Surrogate-model predictions

zinc-blende GaAs, nearest-neighbour pair of P at a site normally held by Ga and Mg substituting for Ga by surrogate HSE06 => pair binding energy at total charge -1 0.21 eV
4H-SiC, nearest-neighbour pair of S at a site normally held by C and a single Zn atom replacing C by ML-estimated HSE06 => binding energy (attraction positive) for S_C(+2) + Zn_C(-1) → S_C–Zn_C(+1) 1.13 eV
α-Al2O3, C on Al's site next to interstitial Ni by ML-estimated HSE06 => binding energy (Fermi level at mid-gap) 2.24 eV
β-Si3N4, nearest-neighbour pair of substitutional N on the Si site and Te at a site normally held by N by ML-HSE06 => reaction energy gain for N_Si(-3) + Te_N(0) → N_Si–Te_N(-3) 5.04 eV
bulk 2H-MoS2, substitutional Sc on the Mo sublattice next to an extra, interstitial Fe atom by ML-predicted HSE06 (remark: shallow levels aren't counted) => +1/0 charge-state transition energy above the VBM 0.09 eV
anatase TiO2 [I41/amd], In_Ti substitutional defect paired with one Li atom in an interstitial position at nearest-neighbour distance by surrogate HSE06 => binding energy for In_Ti(-1) + Li_i(+1) → In_Ti–Li_i(0) 0.14 eV
SiGe, ordered as zinc blende (the real alloy is random), substitutional S on the Si site directly beside the P_Si substitutional defect by estimated HSE06 => binding energy, neutral complex from neutral partners 0.35 eV
monoclinic ZrO2, extra Cl atom between lattice sites and the Nb-on-Zr substitution on neighbouring sites by ML-predicted HSE06 (remark: shallow levels aren't counted) => transition level above valence band (+2/+1) 2.17 eV
YF3, Cr interstitial, q = +3, orthorhombic by surrogate r2SCAN => migration barrier 1.91 eV
wurtzite ZnO, Mn on Zn's site next to a vacancy of Zn by estimated HSE06 (remark: shallow levels aren't counted) => transition level above valence band (+1/0) 0.78 eV
wurtzite BeO [P63mc], C on Be's site next to In on Be's site by ML-HSE06 => binding energy of the complex formed via C_Be(-2) + In_Be(-1) → C_Be–In_Be(-3) 2.48 eV
polar orthorhombic HfO2, complex of a K interstitial and an O interstitial by ML-predicted HSE06 => binding energy with the Fermi level at mid-gap 0.81 eV
wurtzite AlN, Fe_i interstitial paired with a H_i interstitial by surrogate HSE06 => binding energy associated with Fe_i(0) + H_i(-1) → Fe_i–H_i(-1) 0.32 eV
periclase (MgO), C atom occupying an O site next to substitutional Li on the Mg sublattice by ML-predicted HSE06 => energy lowering upon pairing, C_O(0) + Li_Mg(-1) → C_O–Li_Mg(-1) 0.18 eV
antiferrodistortive SrTiO3, nearest-neighbor pair of tantalum at a strontium site and substitutional silicon on the strontium sublattice by estimated HSE06 (remark: shallow levels aren't counted) => transition level above valence band (+3/+2) 2.98 eV
bixbyite In2O3, W_In-Ni_i complex by ML-predicted HSE06 (remark: shallow levels aren't counted) => transition level for +4/+3 relative to the VBM 0.97 eV
germanium, bromine replacing a germanium atom paired with oxygen on the germanium site by ML-estimated HSE06 => binding energy (positive if they attract) (between neutral defects) 2.47 eV
α-quartz SiO2, calcium in place of one silicon atom next to interstitial oxygen by ML-estimated HSE06 (remark: shallow levels aren't counted) => position of the -1/-2 level above the VBM 4.29 eV
InGaZnO4 [P2/m], Sr_Zn-W_Zn complex, an ordered alloy by ML-HSE06 => binding energy (positive if they attract) (Sr_Zn(0) + W_Zn(+3) → Sr_Zn–W_Zn(+3)) 0.06 eV
zinc-blende CdTe, Fe substituting for Cd paired with an extra, interstitial Li atom by ML-predicted HSE06 => binding energy (positive if they attract) (Fermi level at mid-gap) 0.11 eV
zircon, ZrSiO4, Nb on the Si sublattice in the first coordination shell of Nb occupying one Si site by estimated HSE06 => energy lowering upon pairing, Nb_Si(-1) + Nb_Si(-1) → Nb_Si–Nb_Si(-2) 0.52 eV
hexagonal BN, Mg_B substitution paired with Y at a B site by ML-estimated HSE06 (remark: shallow levels aren't counted) => +1/0 ionization level above the VBM 1.49 eV
β-Ga2O3, B_Ga-Lu_Ga complex by ML-predicted HSE06 => energy gain upon B_Ga(+1) + Lu_Ga(0) → B_Ga–Lu_Ga(+1) 0.38 eV
HfZrO4 [Pc], Ge at a Zr site next to a Mg atom occupying a Hf site, an ordered alloy by surrogate HSE06 => binding energy (attraction positive) for Ge_Zr(0) + Mg_Hf(+1) → Ge_Zr–Mg_Hf(+1) 0.85 eV
A-La2O3, complex of Ag replacing a La atom and Y replacing a La atom by ML-predicted HSE06 => binding energy (positive if they attract) (Ag_La(0) + Y_La(0) → Ag_La–Y_La(0)) 0.29 eV
quartz-type GeO2, As_O-Cl_O pair by surrogate HSE06 => binding energy (positive if they attract) (As_O(+2) + Cl_O(+1) → As_O–Cl_O(+3)) -0.49 eV
hafnon, HfSiO4, substitutional In on the Hf site immediately neighbouring Cl occupying one O site by ML-predicted HSE06 => energy gain upon Cl_O(-1) + In_Hf(-1) → Cl_O–In_Hf(-2) 0.3 eV
zinc-blende ZnSe, Ga_Zn-H_i pair by surrogate HSE06 (remark: shallow levels aren't counted) => (+2/0) level measured from the valence band maximum 1.1 eV
wurtzite GaN, vacancy-assisted Br on N sites (with V_N), q = +3 by ML-predicted r2SCAN => migration barrier 4.01 eV
Si [Fd-3m], Cr migration by the interstitial mechanism, diamond-cubic, charge -1 by ML-HSE06 => migration energy 0.77 eV
cuprite Cu2O, Ba on Cu's site next to N on O's site by estimated HSE06 => binding energy (positive if they attract) (between neutral defects) 1.97 eV
zinc-blende AlAs, complex of Cl in place of one As atom and Mg in place of one Al atom by estimated HSE06 => binding energy (positive if they attract) (Cl_As(0) + Mg_Al(-1) → Cl_As–Mg_Al(-1)) 0.72 eV